Estimates for ideal, clean interfaces

* CoAl(110) on PbO(001) (litharge structure): ML-predicted r²SCAN+rVV10 (remark: this method failed a lab check: a work of adhesion's change between two substrates) ideal work of separation 0.75 J/m²
* Cmcm NiB(010) on Fm-3m Au(110): ML-predicted r²SCAN+rVV10 ideal work of separation 2.73 J/m²
* Pmmn CuTe(001) on P2/c LuTaO4(010): ML-predicted r²SCAN+rVV10 (remark: this method failed a lab check: work of separation) ideal work of separation 0.25 J/m²
* Zr2Si(101) on top of HfSi(210): ML-predicted r²SCAN+rVV10 ideal work of separation 2.97 J/m²
* Pmmn CuTe(001) on P-3m1 SnS2(0001): ML-predicted r²SCAN+rVV10 (remark: this method failed a lab check: work of separation) ideal work of separation 0.27 J/m²
* In(101)/IrO2(100) interface: ML-predicted r²SCAN+rVV10 (remark: this method has passed no lab check, and failed one on pairs that react) ideal work of separation 2.46 J/m²
* Na3AgO2(001) on top of cubic ZnS(100): ML-predicted r²SCAN+rVV10 ideal work of separation 1.1 J/m²
* RbLaSe2(11-20) on top of LiCl(100): ML-predicted r²SCAN+rVV10 ideal work of separation 0.38 J/m²